Machine-learning estimates (not calculations)

With ML-HSEsol, we obtain for Li7Mg7AlP8 in F-43m an ε_s of 11. With ML-r2SCAN, quasi-harmonic to first order, we obtain for Zr5Ga4Ge6Pt15 in Pmna a mean linear thermal expansion coefficient at 300 K from r2SCAN of 9 10⁻⁶/K.